Calculated results with some random noise added

When rhenium at the tungsten position next to phosphorus at the selenium position in 2H-WSe2 [P6_3/mmc] is calculated with approximate HSE06 hybrid DFT (remark: at or just beyond a band edge in HSE06), the transition level above valence band (0/-1) is 1.78 eV. When In migration by the interstitial mechanism in BeO [P63mc] (wurtzite, charge +1) is calculated with approximate r2SCAN meta-GGA, the migration barrier (in all three dimensions) is 2.05 eV. When titanium at the indium position next to hafnium at the indium position in c-In2O3 is calculated with approximate HSE06 hybrid DFT, the binding energy (positive if they attract) (between neutral defects) is -0.41 eV. When an indium substitutional next to an aluminum substitutional in diamond cubic Si is calculated with approximate HSE06 hybrid DFT, the transition level above valence band (0/-1) is 1.29 eV.